Sr2SiSe4 (Ama2) by ML-HSE => electronic permittivity 4.98
KIrS2 (P1), neutral K vacancy, K-rich by ML-r²SCAN => formation energy 2.41 eV
AlCdCuTe3 (Cm), substitutional iron on the aluminum site (Fe_Al), in the growth environment that most promotes this defect by ML-r2SCAN+rVV10 with HSE06 band edges (remark: further charges may be stable) => formation energy with Fermi level in mid gap 0.07 eV
copper(II) sulfate (CuSO4) (Pnna) by ML-r²SCAN => estimated band gap 1.27 eV
Ga7YN8 (Cm), (130) face, from the bulk band edges by ML-HSE => ionization potential 5.53 eV
PbLi2Rb2O4 (C2/m) by ML-r²SCAN => mean electron effective mass 0.53 electron masses
tetragonal YVO4(100) deposited on cubic Th(100) by ML-r2SCAN+rVV10 (remark: this method failed a lab check) => work of separation 2.14 J/m²
K3LiPtS4 (C2/c), (001) surface by ML-r²SCAN => ionization potential 3.36 eV
amorphous As71Sb21S8 by ML-r2SCAN+D3 (remark: a learned potential made the glass) => formation energy 0.05 eV/atom
Sn15Ti8CdO32 (Cm) by ML-r²SCAN => mean lattice thermal conductivity with one isotope of each element at 300 K by the Boltzmann equation in r2SCAN 1.82 W/(m K)
I4/mmm In(110) on I-4 BPO4(100) by ML-r2SCAN+rVV10 with HSE06 band edges (remark: this method failed a lab check) => electron barrier 1.46 eV
SiB2S3 (R-3m) by ML-r²SCAN => formation energy -0.40 eV per atom
amorphous S55Ge24Si21 by ML-r2SCAN+D3 (remark: a learned potential made the glass) => formation energy -0.38 eV/atom
In0.25Al0.125Ga0.625As/In0.4375Al0.5625As0.4375P0.5625 interface, (001) orientation, at the in-plane lattice constant of GaP by ML-HSE06 with spin–orbit coupling (remark: this method failed a lab check) => electron barrier from the first layer into the second -0.15 eV
amorphous Te77S13Ge10 by ML-r2SCAN+rVV10 (remark: a learned potential made the glass) => density 5.25 g/cm³
SrHg2S4 (Fdd2), at 300 K by ML-r²SCAN => isotopically pure lattice thermal conductivity 0.71 W/(m K)
ordered Nb3Sn0.75Ge0.25 (Pmmm) by ML-r²SCAN (remark: without LO-TO splitting) => highest zone-center phonon frequency 242 cm⁻¹
Pt2IrZn14Pr4 (P4/mmm) by ML-r²SCAN (remark: 4f levels left out) => estimated band gap 0.00 eV
InAs0.6875P0.25Sb0.0625/AlGaSb (Al fraction 0.625) interface, (001) orientation, at the in-plane lattice constant of In0.5Ga0.5Sb by ML-HSE06 with spin–orbit coupling (remark: this method failed a lab check) => electron barrier from the first layer into the second 1.22 eV
Pt2CoMn (P2/m) by ML-r²SCAN => bulk modulus 193 GPa
Ba2GeO3 (Pm) by ML-r2SCAN and PBEsol+U => electronic permittivity 4.66
Al9PdSr (Pbcn), (001) face by ML-r²SCAN => work function 3.68 eV
AgK3F6 (P2_1/c), (10-2) face by ML-r2SCAN+U+rVV10 => ionization potential 6.54 eV
Sc (I4/mmm), dilute Ru solute by ML-r²SCAN => heat of solution from its element -0.69 eV
ScY3O6 (Cmc2_1), substitutional magnesium on the yttrium site (Mg_Y), in the growth environment that most promotes this defect by ML-r2SCAN with HSE06 band edges (remark: further charges may be stable) => formation energy with Fermi level in mid gap 0.42 eV
TaYO2 (P4/m) by ML-HSE => estimated band gap 0.00 eV
KDP (KH2PO4) (P2_1/c) by ML-r²SCAN => static dielectric constant 5.38
tetragonal CuInS2(110) covered by cubic CaS(100) by ML-r2SCAN+rVV10 with HSE06 band edges => valence offset (film less substrate) -1.15 eV
TiPtGa (P63/mmc), (11-20) surface by ML-r²SCAN => work function 4.73 eV
Pt3Sn(111) on top of V-terminated cubic perovskite-structured SrVO3(001) by ML-r2SCAN+rVV10 (remark: this method failed a lab check) => work of separation 1.18 J/m²
Zr2Ga contact on InAs(001) by ML-r²SCAN => interface energy -0.42 J/m²
tetragonal MoO2(100) deposited on hexagonal Ba4Ta2O9(10-10) by ML-r2SCAN+rVV10 (remark: this method failed a lab check) => work of separation 0.55 J/m²